Estimates, from a fitted model

# ML-estimated mean atomic volume [Å³]; ML-estimated Debye temperature [kelvin]; ML-estimated compression modulus [gigapascals]
GeH6C2S4NO3: 13.57 250 11.9
AlRbH2: 20.8 250 15.3
RuBiPb2O6: 14.92 240 84
V24Hf5: 15.29 280 141
K10AsMnS3O5: 24.2 240 27.8
La11Sr3C18: 18.76 300 75
BaAsO: 23.8 230 49.5
CoK5S4: 29.0 220 23.6
AlLiK2As2 (Cmce): 24.8 280 29.6
YIWO3: 18.03 250 70
Cs2.4Li0.6Bi2Br9: 37.0 120 12.8
Cr2EuSi2N: 14.77 440 111
LaCoNi3: 14.90 280 119
Al4PtSc2Ge2: 17.77 360 104
Zr6H5AgN2O2: 11.23 450 150
Co5Sc: 12.88 410 150